Approximate values from a learned model (not first-principles results)

## non-crystalline Ti0.85La0.12Zr0.03O1.94
ML-r2SCAN+rVV10 results
remark: a learned potential made the glass
ΔE_f: -3.4 eV per atom

## non-crystalline N21Ti79 (2.393 g/cm3)
ML-r2SCAN+rVV10 results
remark: a learned potential made the glass
ΔE_f: -0.7 eV per atom

## non-crystalline Ag7As31Ga16Te46
ML-r2SCAN+rVV10 results
remark: a learned potential made the glass
ΔE_f: 0.0 eV per atom

## non-crystalline Ge51Sb15Se34
ML-r2SCAN+rVV10 results
remark: a learned potential made the glass
ΔE_f: 0.0 eV per atom

## non-crystalline Sn0.87Hf0.13O2
ML-r2SCAN+rVV10 results
remark: a learned potential made the glass
ΔE_f: -2.0 eV per atom

## non-crystalline WBaBiOxNy (W:Ba:Bi = 58:21:21, O:N = 87:13)
ML-r2SCAN+rVV10 results
remark: a learned potential made the glass
ΔE_f: -2.2 eV per atom

## non-crystalline Al74N26 (1.775 g/cm3)
ML-r2SCAN+rVV10 results
remark: a learned potential made the glass
ΔE_f: -0.5 eV per atom

## non-crystalline Ge27S57Sb5Se11
ML-r2SCAN+rVV10 results
remark: a learned potential made the glass
ΔE_f: -0.2 eV per atom

## amorphous Fe26Ni33Co29Te12
ML-r²SCAN results
remark: a learned potential made the glass
ΔE_f: 0.1 eV per atom

## non-crystalline Te0.6Nb0.21La0.19O2.01
ML-r2SCAN+rVV10 results
remark: a learned potential made the glass
ΔE_f: -2.0 eV per atom

## non-crystalline Ta0.97La0.03O2.47
ML-r2SCAN+rVV10 results
remark: a learned potential made the glass
ΔE_f: -3.1 eV per atom

## amorphous Co56Si44 oxide
ML-r2SCAN+rVV10 results
remark: a learned potential made the glass
ΔE_f: -2.4 eV per atom

## non-crystalline Pb0.6Te0.18Bi0.16Ba0.06O1.26
ML-r2SCAN+rVV10 results
remark: a learned potential made the glass
ΔE_f: -1.3 eV per atom

## non-crystalline Sn0.48Ga0.36In0.16O1.74
ML-r2SCAN+rVV10 results
remark: a learned potential made the glass
ΔE_f: -1.8 eV per atom

## a-Al2B4Co83Ta11
ML-r²SCAN results
remark: a learned potential made the glass
ΔE_f: 0.1 eV per atom

## non-crystalline Al0.69Hf0.17Y0.14O1.585
ML-r2SCAN+rVV10 results
remark: a learned potential made the glass
ΔE_f: -3.4 eV per atom

## non-crystalline Si68Zr32
ML-r²SCAN results
remark: a learned potential made the glass
ΔE_f: -0.3 eV per atom

## non-crystalline Al0.31Hf0.32Mg0.29Ti0.08O1.555
ML-r2SCAN+rVV10 results
remark: a learned potential made the glass
ΔE_f: -3.4 eV per atom

## non-crystalline Al9C23H13Sr55 (1.902 g/cm3)
ML-r2SCAN+rVV10 results
remark: a learned potential made the glass
ΔE_f: -0.2 eV per atom

## non-crystalline Si0.8Sr0.08B0.07Al0.05O1.86
ML-r2SCAN+rVV10 results
remark: a learned potential made the glass
ΔE_f: -3.0 eV per atom

## amorphous Ge49Te27S24
ML-r2SCAN+rVV10 results
remark: a learned potential made the glass
ΔE_f: 0.0 eV per atom

## non-crystalline Ta0.82Ti0.18O2.41
ML-r2SCAN+rVV10 results
remark: a learned potential made the glass
ΔE_f: -3.1 eV per atom

## non-crystalline Ga16Te78Ti6
ML-r2SCAN+rVV10 results
remark: a learned potential made the glass
ΔE_f: -0.1 eV per atom

## a-B15Co69Hf16
ML-r²SCAN results
remark: a learned potential made the glass
ΔE_f: -0.1 eV per atom

## non-crystalline Al14As26Se60
ML-r2SCAN+rVV10 results
remark: a learned potential made the glass
ΔE_f: -0.3 eV per atom

## amorphous Co80W14B6
ML-r²SCAN results
remark: a learned potential made the glass
ΔE_f: 0.2 eV per atom

## amorphous W70B24Si6
ML-r²SCAN results
remark: a learned potential made the glass
ΔE_f: 0.1 eV per atom

## amorphous Ge53S47
ML-r2SCAN+rVV10 results
remark: a learned potential made the glass
ΔE_f: -0.1 eV per atom

## amorphous Sn52Sb31Ga17 oxide
ML-r2SCAN+rVV10 results
remark: a learned potential made the glass
ΔE_f: -1.7 eV per atom

## non-crystalline B24C40Co28Nb8 (2.680 g/cm3)
ML-r2SCAN+rVV10 results
remark: a learned potential made the glass
ΔE_f: 0.3 eV per atom

## non-crystalline Mg0.58Na0.42O0.79
ML-r2SCAN+rVV10 results
remark: a learned potential made the glass
ΔE_f: -2.4 eV per atom

## non-crystalline Al0.73Ca0.2Si0.07O1.435
ML-r2SCAN+rVV10 results
remark: a learned potential made the glass
ΔE_f: -3.3 eV per atom